Machine-learning estimates, not calculations

ML-predicted r2SCAN+rVV10 predicts that a BaNb2O6(021)/KH(100) junction has a work of separation W_sep of 0.46 J/m².
ML-predicted r2SCAN+rVV10 predicts that a CuS(0001)/CoSn2(101) junction has a work of separation W_sep of 1.19 J/m².
ML-predicted r2SCAN+rVV10 predicts that Cmcm TiSi2(010) on R-3 MnTiO3(10-14) (remark: this method failed a lab check: work of separation) has a work of separation W_sep of 1.8 J/m².
ML-predicted r2SCAN+rVV10 gives an Ag(110)/HgCdO2(11-1) junction (remark: this method failed a lab check: work of separation) a work of separation W_sep of 1.2 J/m².
ML-predicted r2SCAN+rVV10 gives a CdSnAs2(100)/AlInAs2(001) [zincblende (100)] junction a work of separation W_sep of 0.56 J/m².
ML-predicted r2SCAN+rVV10 gives a ZrW2(111)/ZrRu(111) junction a work of separation W_sep of 4.63 J/m².
ML-predicted r2SCAN+rVV10 gives Fm-3m PtSn2(110) on Pnma Sb2S3(100) (remark: this method failed a lab check: work of separation) a work of separation W_sep of 0.38 J/m².
ML-predicted r2SCAN+rVV10 gives a Ti2AlN(0001)/CuBr(111)A junction (remark: this method failed a lab check: work of separation) a work of separation W_sep of 2.46 J/m².
ML-predicted r2SCAN+rVV10 predicts that a Lu(10-11)/Zr(10-11) junction has a work of separation W_sep of 2.96 J/m².
ML-predicted r2SCAN+rVV10 predicts that Ta-terminated tungsten carbide-type TaN(10−12) with a Zr(0001) overlayer (remark: this method has passed no lab check, and failed one on pairs that react) has a work of separation W_sep of 3.88 J/m².
ML-predicted r2SCAN+rVV10 predicts that an AlTi4N3(0001)/Ba2TiO4(001) junction (remark: this method failed a lab check: work of separation) has a work of separation W_sep of 1.27 J/m².
ML-predicted r2SCAN+rVV10 predicts that I4/mmm In(001) on Fd-3m NdPt2(110) has a work of separation W_sep of 2.48 J/m².
ML-predicted r2SCAN+rVV10 gives an AuSn(0001)/ScGe(001) junction a work of separation W_sep of 2.14 J/m².
ML-predicted r2SCAN+rVV10 predicts that a LaMg(100)/CdTe(110) junction (remark: this method failed a lab check: work of separation) has a work of separation W_sep of 1.7 J/m².
ML-predicted r2SCAN+rVV10 gives an Ag(110)/RuSi(110) junction (remark: this method failed a lab check: work of separation) a work of separation W_sep of 2.21 J/m².
ML-predicted r2SCAN+rVV10 gives Pm-3m LiTl(100) on I4/mmm Ba2SnO4(001) (remark: this method failed a lab check: work of separation) a work of separation W_sep of 0.99 J/m².
ML-predicted r2SCAN+rVV10 gives bixbyite-type In2O3(110) with a Cu(111) overlayer (remark: this method failed a lab check: a work of adhesion's change between two substrates) a work of separation W_sep of 1.68 J/m².
ML-predicted r2SCAN+rVV10 predicts that Pm-3m YMg(110) on I4/mcm CuAl2(101) has a work of separation W_sep of 2.39 J/m².
ML-predicted r2SCAN+rVV10 gives a Ni3S2(21-31)/NaBr(110) junction (remark: this method failed a lab check: work of separation) a work of separation W_sep of 0.37 J/m².
ML-predicted r2SCAN+rVV10 gives Fm-3m Pb(100) on Pnnm CaBr2(010) (remark: this method failed a lab check: work of separation) a work of separation W_sep of 0.21 J/m².
ML-predicted r2SCAN+rVV10 predicts that a TaMoN(001)/Ti(10-10) junction has a work of separation W_sep of 3.4 J/m².
ML-predicted r2SCAN+rVV10 predicts that a Pm(0001)/CuS(0001) junction has a work of separation W_sep of 4.46 J/m².
ML-predicted r2SCAN+rVV10 predicts that a HfTe3(001)/LaTe(100) junction has a work of separation W_sep of 1.28 J/m².
ML-predicted r2SCAN+rVV10 gives P4/nmm ZrSiSe(001) on P6/mmm YGa2(0001) a work of separation W_sep of 2 J/m².
ML-predicted r2SCAN+rVV10 predicts that a cubic CuI(110)/PbS(111) junction has a work of separation W_sep of 0.22 J/m².
ML-predicted r2SCAN+rVV10 predicts that a Ru5Si3(010)/As2Te3(100) junction (remark: this method failed a lab check: work of separation) has a work of separation W_sep of 1.56 J/m².
ML-predicted r2SCAN+rVV10 gives Pm-3n Mo3Si(111) on Fm-3m Cu(111) a work of separation W_sep of 3.53 J/m².
ML-predicted r2SCAN+rVV10 predicts that I4/mmm TiAl3(101) on Cmcm FeAl6(001) has a work of separation W_sep of 3.24 J/m².
ML-predicted r2SCAN+rVV10 predicts that VSi2(0001) with a Ga(010) overlayer (remark: this method has passed no lab check, and failed one on pairs that react) has a work of separation W_sep of 2.27 J/m².
ML-predicted r2SCAN+rVV10 gives a Dy(10-10)/HfW2(100) junction a work of separation W_sep of 3.87 J/m².
ML-predicted r2SCAN+rVV10 predicts that a TiSe2(0001)/Rb2PtS2(011) junction (remark: this method failed a lab check: work of separation) has a work of separation W_sep of 0.46 J/m².
ML-predicted r2SCAN+rVV10 predicts that a TlBiS2(01-12)/Si(111) junction has a work of separation W_sep of 1.61 J/m².